Estimates from a network trained on simulations for known or invented materials (not first-principles results):

[ML-r2SCAN with HSE06 band edges] Pd on a diamond(110) substrate (remark: this method failed a lab check): electron barrier = 4.0 eV